Machine-learning estimates, not calculations

When Zr3O (10-11) (R-3c)/BaSrTi2O6 (110) (I4mm) [perovskite (100)] is calculated with ML-estimated r2SCAN+rVV10 (remark: this method failed a lab check: work of separation), the work of separation per unit area is 2.7 J/m².

When Cmce Ga(111) on I4/m Ti5Te4(100) is calculated with ML-estimated r2SCAN+rVV10, the work of separation per unit area is 0.8 J/m².

We ran ML-estimated r2SCAN+rVV10 on Fm-3m ThSe(100) on Pm-3m YbIn(100) and found that its work of separation per unit area is 1.3 J/m².

We ran ML-estimated r2SCAN+rVV10 on Ag2F (10-10) (P-3m1)/SrHg (100) (Pm-3m) and found that its work of separation per unit area is 3.3 J/m².

We ran ML-estimated r2SCAN+rVV10 on P63/mmc RhTe(10-10) on Fddd RuAl2(001) (remark: this method failed a lab check: work of separation) and found that its work of separation per unit area is 2.1 J/m².

We ran ML-estimated r2SCAN+rVV10 on YIr2 (111) (Fd-3m)/BiOF (001) (P4/nmm) (remark: this method failed a lab check: work of separation) and found that its work of separation per unit area is 1.6 J/m².

We ran ML-estimated r2SCAN+rVV10 on MnF2 (101) (P4_2/mnm)/Si3N4 (10-10) (P6_3/m) and found that its work of separation per unit area is 1.7 J/m².

When Mo3Ge (100) (Pm-3n)/NbGe2 (10-10) (P6_222) is calculated with ML-estimated r2SCAN+rVV10, the work of separation per unit area is 4.1 J/m².

We ran ML-estimated r2SCAN+rVV10 on KF (100) (Fm-3m)/AlInAs2 (001) (P-4m2) [zincblende (100)] and found that its work of separation per unit area is 0.4 J/m².

When NbN (10-11) (P-6m2)/BaTe3 (101) (P-42_1m) is calculated with ML-estimated r2SCAN+rVV10 (remark: this method failed a lab check: work of separation), the work of separation per unit area is 2.5 J/m².

When MgB9N (0001) (R-3m)/PbBr2 (001) (Pnma) is calculated with ML-estimated r2SCAN+rVV10, the work of separation per unit area is 0.5 J/m².

When Fm-3m Ac(111) on P63/mmc Ta3AlC2(0001) is calculated with ML-estimated r2SCAN+rVV10, the work of separation per unit area is 2.8 J/m².

When Hf5Ge3 (10-10) (P6_3/mcm)/CaF2 (110) (Fm-3m) is calculated with ML-estimated r2SCAN+rVV10 (remark: this method failed a lab check: work of separation), the work of separation per unit area is 1.3 J/m².

We ran ML-estimated r2SCAN+rVV10 on SrRuO3 (010) (Pnma)/BaO (100) (Fm-3m) (remark: this method failed a lab check: work of separation) and found that its work of separation per unit area is 3.1 J/m².

When NiSi2 (111) (Fm-3m)/Th (111) (Fm-3m) is calculated with ML-estimated r2SCAN+rVV10, the work of separation per unit area is 3 J/m².

We ran ML-estimated r2SCAN+rVV10 on PtCoO2 (0001) (R-3m)/Ni (110) (Fm-3m) and found that its work of separation per unit area is 5.6 J/m².

When Nb3Pt (110) (Pm-3n)/ZnGeN2 (010) (Pna2_1) is calculated with ML-estimated r2SCAN+rVV10 (remark: this method failed a lab check: work of separation), the work of separation per unit area is 3.4 J/m².

When P63/mcm Hf5Ge3(10-10) on Fddd Ag2SO4(011) is calculated with ML-estimated r2SCAN+rVV10 (remark: this method failed a lab check: work of separation), the work of separation per unit area is 2.8 J/m².

When WSe2 (0001) (P6_3/mmc)/Ca4Bi2O (001) (I4/mmm) is calculated with ML-estimated r2SCAN+rVV10, the work of separation per unit area is 0.4 J/m².

When Pd4S (110) (P-42_1c)/ZnGeAs2 (100) (I-42d) is calculated with ML-estimated r2SCAN+rVV10 (remark: this method failed a lab check: work of separation), the work of separation per unit area is 2.5 J/m².

When CoGe (001) (C2/m)/Ag2F (10-10) (P-3m1) is calculated with ML-estimated r2SCAN+rVV10, the work of separation per unit area is 2.1 J/m².

When Cu3Au (111) (Pm-3m)/LaMg2 (111) (Fd-3m) is calculated with ML-estimated r2SCAN+rVV10, the work of separation per unit area is 2.5 J/m².

When P63/mmc AlTi4N3(0001) on Fm-3m Mg2Si(110) is calculated with ML-estimated r2SCAN+rVV10 (remark: this method failed a lab check: work of separation), the work of separation per unit area is 2.9 J/m².

We ran ML-estimated r2SCAN+rVV10 on BaMg2Sb2 (0001) (P-3m1)/Na2S (111) (Fm-3m) and found that its work of separation per unit area is 1 J/m².

We ran ML-estimated r2SCAN+rVV10 on Pnma CoB(210) on I4/mmm Sr3Ti2O7(001) (remark: this method failed a lab check: work of separation) and found that its work of separation per unit area is 1.6 J/m².

We ran ML-estimated r2SCAN+rVV10 on Pt (111) on top of Zr-terminated orthorhombic perovskite-type SrZrO3 (010) (remark: this method failed a lab check: a work of adhesion's change between two substrates) and found that its interface separation energy is 1.5 J/m².

When MnPt (001) (P4/mmm)/ScPd3 (111) (Pm-3m) is calculated with ML-estimated r2SCAN+rVV10, the work of separation per unit area is 3.4 J/m².

We ran ML-estimated r2SCAN+rVV10 on HoRh (110) (Pm-3m)/Li (110) (Im-3m) and found that its work of separation per unit area is 1.8 J/m².

When V3B2 (201) (P4/mbm)/GaP (100) (F-43m) is calculated with ML-estimated r2SCAN+rVV10 (remark: this method failed a lab check: work of separation), the work of separation per unit area is 3 J/m².

We ran ML-estimated r2SCAN+rVV10 on InPS4 (100) (I-4)/La2O2S (0001) (P-3m1) and found that its work of separation per unit area is 0.3 J/m².

We ran ML-estimated r2SCAN+rVV10 on Zr (0001) on top of SiC (110) (zinc blende type) (remark: this method failed its lab check) and found that its interface separation energy is 4 J/m².

When Cmcm NiB(110) on P4/mmm BaNb7O9(001) is calculated with ML-estimated r2SCAN+rVV10, the work of separation per unit area is 1.7 J/m².